Estimates for ideal, clean interfaces

Fm-3m Al(110) on I-42m Cu2CdGeSe4(001) was studied in ML-r2SCAN+rVV10 (remark: this method failed a lab check: work of separation), where its work of separation W_sep equals 0.99 J/m^2.

Zr2Se(010) [Pnnm] on an As(0001) [R-3m] substrate was studied in ML-r2SCAN+rVV10, where its work of separation W_sep equals 1.76 J/m^2.

Within ML-r2SCAN+rVV10, LiNbO2(0001) [P6_3/mmc] on a LaFeO3(110) [Pnma] substrate is found to have a work of separation W_sep of 1.62 J/m^2.

Within ML-r2SCAN+rVV10, Pb(001) in contact with MnP-structured PtSi(210) (remark: this method has passed no lab check, and failed one on pairs that react) is found to have a work of separation W_sep of 1.37 J/m^2.

MgSiAs2(001) [I-42d] on a ZnSe(100) [F-43m] substrate was studied in ML-r2SCAN+rVV10, where its work of separation W_sep equals 2.22 J/m^2.

Cu2MgSiSe4(010) [Pmn2_1] on a FeSi2(110) [Cmce] substrate was studied in ML-r2SCAN+rVV10, where its work of separation W_sep equals 1.1 J/m^2.

Within ML-r2SCAN+rVV10, Os(0001) [P6_3/mmc] on a CdAs2(110) [I4_122] substrate (remark: this method failed a lab check: work of separation) is found to have a work of separation W_sep of 2.08 J/m^2.

Zr(10-11) [P6_3/mmc] on an AgGaSe2(103) [I-42d] substrate was studied in ML-r2SCAN+rVV10 (remark: this method failed a lab check: work of separation), where its work of separation W_sep equals 2.79 J/m^2.

Pb(111) in contact with anti-CdI2-structured Ta2C(01−12) was studied in ML-r2SCAN+rVV10 (remark: this method has passed no lab check, and failed one on pairs that react), where its work of separation W_sep equals 2.3 J/m^2.

Cr5B3(112) [I4/mcm] on a RbLaO2(0001) [R-3m] substrate was studied in ML-r2SCAN+rVV10 (remark: this method failed a lab check: work of separation), where its work of separation W_sep equals 0.8 J/m^2.

V3Sb(100) [Pm-3n] on a SrCO3(101) [Pnma] substrate was studied in ML-r2SCAN+rVV10 (remark: this method failed a lab check: work of separation), where its work of separation W_sep equals 1 J/m^2.

P4/nmm Ta2Se(001) on I4/m Hf5Te4(100) was studied in ML-r2SCAN+rVV10, where its work of separation W_sep equals 0.29 J/m^2.

Within ML-r2SCAN+rVV10, Fd-3m NdMg2(111) on Pm-3m TiRu(100) is found to have a work of separation W_sep of 3.66 J/m^2.

Fm-3m Rb2S(111) on Pn-3m SiC2N4(111) was studied in ML-r2SCAN+rVV10, where its work of separation W_sep equals 1.07 J/m^2.

Nb5N6(10-10) [P6_3/mcm] on an Yb(100) [Fm-3m] substrate was studied in ML-r2SCAN+rVV10, where its work of separation W_sep equals 3.01 J/m^2.

Within ML-r2SCAN+rVV10, Fmmm Cs2P3(001) on P63/mmc WSe2(0001) is found to have a work of separation W_sep of 0.21 J/m^2.

Within ML-r2SCAN+rVV10, Cmcm ZrSi2(001) on P63/mmc CuS(0001) is found to have a work of separation W_sep of 1.83 J/m^2.

Within ML-r2SCAN+rVV10, V3Si(110) [Pm-3n] on a BaNbO3(110) [Pm-3m] substrate is found to have a work of separation W_sep of 2.68 J/m^2.

Pt(001) in contact with CrB-structured YSi(111) was studied in ML-r2SCAN+rVV10 (remark: this method has passed no lab check, and failed one on pairs that react), where its work of separation W_sep equals 4.39 J/m^2.

Y(0001) in contact with antifluorite-structured Li2O(111) was studied in ML-r2SCAN+rVV10 (remark: this method failed a lab check: a work of adhesion's change between two substrates), where its work of separation W_sep equals 0.58 J/m^2.

ScN(100) [Fm-3m] on an Y2Ge2O7(001) [P4_32_12] substrate was studied in ML-r2SCAN+rVV10, where its work of separation W_sep equals 1.22 J/m^2.

Within ML-r2SCAN+rVV10, Pb(001) in contact with olivine-structured BeAl2O4(100) (remark: this method failed a lab check: a work of adhesion's change between two substrates) is found to have a work of separation W_sep of 0.92 J/m^2.

Within ML-r2SCAN+rVV10, La2BiO2(101) [I4/mmm] on a FeAl6(001) [Cmcm] substrate is found to have a work of separation W_sep of 1.55 J/m^2.

Fm-3m Au(110) on Pnma Cd2GeAs4(001) was studied in ML-r2SCAN+rVV10 (remark: this method failed a lab check: work of separation), where its work of separation W_sep equals 1.35 J/m^2.

Within ML-r2SCAN+rVV10, Be(0001) on B-ended ZrB2(0001) (aluminium diboride structure) (remark: this method has passed no lab check, and failed one on pairs that react) is found to have a work of separation W_sep of 3.97 J/m^2.

Within ML-r2SCAN+rVV10, Pt2Ge3(100) [Pnma] on a Ta2N(10-10) [P-31m] substrate is found to have a work of separation W_sep of 3.45 J/m^2.

TiSi2(010) [Cmcm] on a La2O2S(01-11) [P-3m1] substrate was studied in ML-r2SCAN+rVV10 (remark: this method failed a lab check: work of separation), where its work of separation W_sep equals 1.23 J/m^2.

Within ML-r2SCAN+rVV10, Li2PdO2(001) [Immm] on an InS(101) [Pnnm] substrate is found to have a work of separation W_sep of 0.55 J/m^2.

P4/mmm TaRu(111) on I4/mmm In(001) was studied in ML-r2SCAN+rVV10, where its work of separation W_sep equals 3.11 J/m^2.

Within ML-r2SCAN+rVV10, P42/mnm TiO2(100) on P63/mmc SrCuAs(10-10) is found to have a work of separation W_sep of 0.59 J/m^2.

Within ML-r2SCAN+rVV10, CoSn(20-21) [P6/mmm] on a ScB2(0001) [P6/mmm] substrate is found to have a work of separation W_sep of 3.55 J/m^2.

Within ML-r2SCAN+rVV10, Th(100) [Fm-3m] on an Au(111) [Fm-3m] substrate is found to have a work of separation W_sep of 3.17 J/m^2.